A fitted model's guesses for known or invented materials (not first-principles results)

Calculations on P at infinite dilution in Nd (P6/mmm) with ML-r²SCAN yield a heat of solution from its element of -2.3 eV.